Machine-learning estimates, not calculations

ML-predicted HSE06 predicts that the H_i–Mo_Hf complex in monoclinic HfO2 [P2_1/c] (remark: shallow levels aren't counted) has a transition level below conduction band (+3/+2) of 3.3 eV.
surrogate HSE06 gives the Ni_i–Ti_Al complex in corundum (Al2O3) (remark: shallow levels aren't counted) a transition level below conduction band (+3/+2) of 5.91 eV.
ML-predicted HSE06 predicts that the Sb_Si–Be_Si complex in alpha-quartz SiO2 (remark: shallow levels aren't counted) has a transition level below conduction band (+1/0) of 6.53 eV.
ML-HSE06 predicts that the In_Zr–Ga_Zr complex in monoclinic ZrO2 (remark: shallow levels aren't counted) has a transition level below conduction band (0/-2) of 3.83 eV.
ML-HSE06 gives the Ca_Zr–Be_Hf complex in monoclinic HfZrO4 [Pc] (ordered alloy) (remark: shallow levels aren't counted) a transition level below conduction band (-2/-4) of 3.57 eV.
surrogate HSE06 predicts that the Fe_i–B_Ge complex in zinc-blende SiGe (ordered alloy) (remark: shallow levels aren't counted) has a transition level below conduction band (0/-1) of 0.18 eV.
ML-HSE06 predicts that the Be_i–Be_i complex in β-Si3N4 [P6_3/m] (remark: shallow levels aren't counted) has a transition level below conduction band (0/-2) of 0.63 eV.
ML-predicted HSE06 predicts that the H_i–C_O complex in rhombohedral perovskite LaAlO3 (remark: shallow levels aren't counted) has a transition level below conduction band (+5/+3) of 3.32 eV.
ML-HSE06 gives the Co_i–Fe_B complex in c-BN (remark: shallow levels aren't counted) a transition level below conduction band (+1/0) of 2.76 eV.
estimated HSE06 gives the F_i–Ba_Sn complex in rutile SnO2 (remark: shallow levels aren't counted) a transition level below conduction band (-2/-3) of 0.73 eV.
surrogate HSE06 gives the In_C–Be_Si complex in 3C-SiC (remark: shallow levels aren't counted) a transition level below conduction band (+1/0) of 1.45 eV.
ML-predicted HSE06 predicts that the P_C–Bi_C complex in diamond (C) (remark: shallow levels aren't counted) has a transition level below conduction band (+2/+1) of 3.38 eV.
estimated HSE06 predicts that the Fe_Zn–F_O complex in ZnO (remark: shallow levels aren't counted) has a transition level below conduction band (+2/+1) of 1.51 eV.
estimated HSE06 gives the O_i–O_Se complex in ZnSe (remark: shallow levels aren't counted) a transition level below conduction band (+1/0) of 2.4 eV.
ML-HSE06 gives Al on In's site next to Cl on P's site in zinc-blende InP [F-43m] (remark: shallow levels aren't counted) a transition level below conduction band (+2/+1) of 0.28 eV.
surrogate HSE06 gives the v_Ga–Sr_Ga complex in monoclinic Ga2O3 (remark: shallow levels aren't counted) a transition level below conduction band (-2/-3) of 1.67 eV.
ML-predicted HSE06 predicts that the Si_Ca–Nb_Ca complex in cubic CaF2 (remark: shallow levels aren't counted) has a transition level below conduction band (+1/0) of 2.36 eV.
ML-HSE06 predicts that the Nb_In–Be_Ga complex in monoclinic InGaZnO4 [P2/m] (ordered alloy) (remark: shallow levels aren't counted) has a transition level below conduction band (+2/+1) of 2.82 eV.
ML-estimated HSE06 gives the Ni_i–Sr_Ge complex in α-quartz GeO2 [P3_121] (remark: shallow levels aren't counted) a transition level below conduction band (0/-1) of 1.96 eV.
estimated HSE06 gives the N_S–Ge_W complex in 2H-WS2 (remark: shallow levels aren't counted) a transition level below conduction band (-2/-3) of 0.24 eV.
estimated HSE06 gives Y on Hf's site next to a vacancy of Si in HfSiO4 [I41/amd] (remark: shallow levels aren't counted) a transition level below conduction band (+1/0) of 6.76 eV.
ML-HSE06 gives Ag on Si's site next to Ag on Si's site in diamond cubic Si [Fd-3m] (remark: shallow levels aren't counted) a transition level below conduction band (0/-1) of 0.46 eV.
surrogate HSE06 predicts that the Mo_Al–F_As complex in AlAs (remark: shallow levels aren't counted) has a transition level below conduction band (+2/+1) of 1.58 eV.
ML-HSE06 predicts that the Sr_Ga–Be_In complex in CuAu-I ordered InGaAs2 (ordered alloy) (remark: shallow levels aren't counted) has a transition level below conduction band (0/-1) of 0.48 eV.